TlPrTe2 (R-3m)
functional: ML-r2SCAN+rVV10
remark: without LO-TO splitting
maximum zone-center phonon frequency (no LO-TO splitting): 135 cm⁻¹

Pd₃PtAu₂(310) slab (P4/mmm)
functional: ML-r²SCAN
electron work function: 5.24 eV